Machine-learning estimates for known or invented materials:

At the ML-r²SCAN level, tetragonal Hf5ZrPdPt17 (space group I4mm, No. 107) shows an estimated E_gap of 0.00 eV.
At the ML-r²SCAN level, tetragonal CrCu2Ir5 (space group I4/mmm, No. 139) shows an estimated E_gap of 0.00 eV.
At the ML-r²SCAN level, SmCu2Ag (space group Pnma) (remark: 4f levels left out) shows an estimated E_gap of 0.00 eV.
According to ML-r²SCAN+rVV10, BiInCl6 (space group C2) has an estimated E_gap of 3.89 eV.
According to ML-r²SCAN, orthorhombic AgTaO2(SeO3) (space group Pbcm, No. 57) has an estimated E_gap of 2.60 eV.
At the ML-r²SCAN+U level, orthorhombic YBiSi2O7 (space group Imma, No. 74) shows an estimated E_gap of 3.74 eV.
According to ML-rev-vdW-DF2, tetragonal Ac2TeSe2 (space group I-42d, No. 122) has an estimated E_gap of 1.56 eV.
At the ML-r²SCAN level, orthorhombic Ta12Ti3Ru2W3 (space group Fmmm, No. 69) shows an estimated E_gap of 0.00 eV.
At the ML-r²SCAN level, cubic TaAgCu4 (space group F-43m, No. 216) shows an estimated E_gap of 0.00 eV.
At the ML-r²SCAN+U level, Ba3Fe2S8 (space group C2) shows an estimated E_gap of 0.34 eV.
According to ML-r²SCAN, rhombohedral Y8Lu2Al3P4Ru5 (space group R3m, No. 160) has an estimated E_gap of 0.00 eV.
At the ML-rev-vdW-DF2 level, monoclinic In3Te4Br (space group C2, No. 5) shows an estimated E_gap of 0.81 eV.